Crystal  Symmetry  Case  Functional  Remark  Result
Ir3PbAu3O14  Cmm2  -  ML-r2SCAN+rVV10  -  E_form -0.62 eV per atom
TbHg3  #194  neutral mercury vacancy (V_Hg), Hg-rich  ML-r²SCAN  -  defect formation enthalpy ΔHf 0.67 eV
In0.125Al0.75Ga0.125N/In0.125Al0.125Ga0.75N heterostructure, (0001) orientation, at the in-plane lattice constant of GaN  -  -  ML-HSE06 + spin-orbit coupling  this method failed a lab check  CBM of In0.125Al0.125Ga0.75N relative to In0.125Al0.75Ga0.125N -0.70 eV
Sn3ZrS8  #166  nickel-for-tin substitution (Ni_Sn)  ML-DD-RSH-CAM  further charges may be stable  (0/+) defect level above the top of the valence band 0.20 eV
Co3IrSi8  #221  (Co_Ir + Ir_Co) defect complex, charge: 0  ML-r²SCAN  -  total energy change on exchanging the positions of two nearby atoms -0.08 eV
Sr6Ga5Si6C9N10  #2  -  ML-r²SCAN  -  B0 106 GPa
AlCr4S8  F-43m  -  ML-HSE  -  estimated bandgap 0.00 eV
Sc2BeSiSO5  #57  -  ML-r²SCAN  -  E_form -3.08 eV per atom
F-43m InP(100) on Fm-3m Ir(110)  -  -  ML-r2SCAN+rVV10  this method failed a lab check  W_sep 3.96 J m-2
crystalline PtMoC2 on amorphous ZrO2  -  -  ML-r²SCAN  a learned potential made the glass; this method failed a lab check  effective metal work function 4.42 eV
BaAl2Si2O8  P-3m1  -  ML-r²SCAN  -  effective mass of electrons 0.49 m0
OsO2/diamond(111) metal-semiconductor junction  -  -  ML-r²SCAN  -  interface energy per unit area 2.23 J m-2